At the ML-HSE06 + spin-orbit coupling level, In0.4375Ga0.5625As/In0.5625Al0.4375As0.875Sb0.125 on Ge(110) (remark: this method failed a lab check) shows a CBO (In0.5625Al0.4375As0.875Sb0.125 − In0.4375Ga0.5625As) of 0.1 eV.

According to ML-HSE06 + spin-orbit coupling, In0.5Al0.5As0.75P0.25/In0.375Al0.625As on InP(001) (remark: this method failed a lab check) has a CBO (In0.375Al0.625As − In0.5Al0.5As0.75P0.25) of 0.1 eV.

At the ML-HSE06 + spin-orbit coupling level, the InAs/In0.0625Ga0.9375As0.3125Sb0.6875 heterojunction (substrate: GaSb(001)) (remark: this method failed a lab check) shows a CBO (In0.0625Ga0.9375As0.3125Sb0.6875 − InAs) of 0.5 eV.

According to ML-HSE06 + spin-orbit coupling, the InxGa1−xSb (x = 0.1875)/CdSe heterojunction (substrate: GaSb(001)) (remark: this method failed a lab check) has a CBO (CdSe − In0.1875Ga0.8125Sb) of -0.5 eV.

According to ML-HSE06 + spin-orbit coupling, the InAs/In0.8125Ga0.1875As0.875Sb0.125 heterojunction (substrate: InAs(110)) (remark: this method failed a lab check) has a CBO (In0.8125Ga0.1875As0.875Sb0.125 − InAs) of 0.0 eV.

At the ML-HSE06 + spin-orbit coupling level, the InAs1−xPx (x = 0.0625)/InxAl1−xAs (x = 0.4375) heterojunction (substrate: InAs(001)) (remark: this method failed a lab check) shows a CBO (In0.4375Al0.5625As − InAs0.9375P0.0625) of 0.7 eV.

At the ML-HSE06 + spin-orbit coupling level, the InxGa1−xSb (x = 0.5)/In0.1875Al0.125Ga0.6875Sb heterojunction (substrate: GaAs(001)) (remark: this method failed a lab check) shows a CBO (In0.1875Al0.125Ga0.6875Sb − In0.5Ga0.5Sb) of 0.2 eV.

At the ML-HSE06 + spin-orbit coupling level, the Si/Si1−xGex (x = 0.78125) heterojunction (substrate: Si0.75Ge0.25(001)) (remark: this method failed a lab check) shows a CBO (Si0.21875Ge0.78125 − Si) of 0.4 eV.

According to ML-HSE06 + spin-orbit coupling, the InxGa1−xAs (x = 0.1875)/CdxMg1−xSe (x = 0.625) heterojunction (substrate: ZnTe(001)) (remark: this method failed a lab check) has a CBO (Cd0.625Mg0.375Se − In0.1875Ga0.8125As) of 0.4 eV.

At the ML-HSE06 + spin-orbit coupling level, the InxAl1−xP (x = 0.875)/AlP1−xSbx (x = 0.625) heterojunction (substrate: InP(001)) (remark: this method failed a lab check) shows a CBO (AlP0.375Sb0.625 − In0.875Al0.125P) of 0.3 eV.

According to ML-HSE06 + spin-orbit coupling, the In0.25Ga0.75As0.25Sb0.75/InP heterojunction (substrate: InP(001)) (remark: this method failed a lab check) has a CBO (InP − In0.25Ga0.75As0.25Sb0.75) of -0.2 eV.

At the ML-HSE06 + spin-orbit coupling level, the InxGa1−xAs (x = 0.3125)/In0.5Ga0.5As0.5Sb0.5 heterojunction (substrate: InP(110)) (remark: this method failed a lab check) shows a CBO (In0.5Ga0.5As0.5Sb0.5 − In0.3125Ga0.6875As) of 0.4 eV.

At the ML-HSE06 + spin-orbit coupling level, the AlxGa1−xAs (x = 0.5)/InP heterojunction (substrate: GaAs(110)) (remark: this method failed a lab check) shows a CBO (InP − Al0.5Ga0.5As) of -0.5 eV.

According to ML-HSE06 + spin-orbit coupling, the GaAs1−xPx (x = 0.625)/Hg0.1875Cd0.5Mg0.3125S heterojunction (substrate: GaAs(001)) (remark: this method failed a lab check) has a CBO (Hg0.1875Cd0.5Mg0.3125S − GaAs0.375P0.625) of -0.8 eV.

At the ML-HSE06 + spin-orbit coupling level, the ZnS1−xSex (x = 0.875)/InxAl1−xP (x = 0.5) heterojunction (substrate: CdSe0.875Te0.125(001)) (remark: this method failed a lab check) shows a CBO (In0.5Al0.5P − ZnS0.125Se0.875) of 0.2 eV.

At the ML-HSE06 + spin-orbit coupling level, the ZnxMg1−xS (x = 0.625)/Ge heterojunction (substrate: Si0.3125Ge0.6875(001)) (remark: this method failed a lab check) shows a CBO (Ge − Zn0.625Mg0.375S) of -0.2 eV.

According to ML-HSE06 + spin-orbit coupling, the InAs1−xPx (x = 0.6875)/In0.1875Al0.0625Ga0.75As0.875Sb0.125 heterojunction (substrate: InP(001)) (remark: this method failed a lab check) has a CBO (In0.1875Al0.0625Ga0.75As0.875Sb0.125 − InAs0.3125P0.6875) of 0.0 eV.

At the ML-HSE06 + spin-orbit coupling level, the In0.125Al0.125Ga0.75N/AlxGa1−xN (x = 0.0625) heterojunction (substrate: ZnO(10−10)) (remark: this method failed a lab check) shows a CBO (Al0.0625Ga0.9375N − In0.125Al0.125Ga0.75N) of 0.2 eV.

At the ML-HSE06 + spin-orbit coupling level, the ZnxCd1−xTe (x = 0.0625)/InxAl1−xSb (x = 0.5) heterojunction (substrate: GaSb(001)) (remark: this method failed a lab check) shows a CBO (In0.5Al0.5Sb − Zn0.0625Cd0.9375Te) of 0.3 eV.

According to ML-HSE06 + spin-orbit coupling, the CdSe/Hg0.3125Mg0.6875S0.875Te0.125 heterojunction (substrate: Zn0.125Cd0.875S(001)) (remark: this method failed a lab check) has a CBO (Hg0.3125Mg0.6875S0.875Te0.125 − CdSe) of 0.4 eV.

According to ML-HSE06 + spin-orbit coupling, InAs0.5Sb0.5/In0.8125Al0.1875As0.75Sb0.25 on GaSb(110) (remark: this method failed a lab check) has a CBO (In0.8125Al0.1875As0.75Sb0.25 − InAs0.5Sb0.5) of -0.1 eV.

At the ML-HSE06 + spin-orbit coupling level, In0.1875Ga0.8125N/In0.375Al0.625N on GaN(0001) (remark: this method failed a lab check) shows a CBO (In0.375Al0.625N − In0.1875Ga0.8125N) of 0.1 eV.

At the ML-HSE06 + spin-orbit coupling level, the GaAs1−xPx (x = 0.1875)/GaAs0.1875P0.375Sb0.4375 heterojunction (substrate: Ge(110)) (remark: this method failed a lab check) shows a CBO (GaAs0.1875P0.375Sb0.4375 − GaAs0.8125P0.1875) of 0.1 eV.

At the ML-HSE06 + spin-orbit coupling level, In0.75Al0.25As/CdS0.6875Se0.3125 on InP(001) (remark: this method failed a lab check) shows a CBO (CdS0.6875Se0.3125 − In0.75Al0.25As) of -0.2 eV.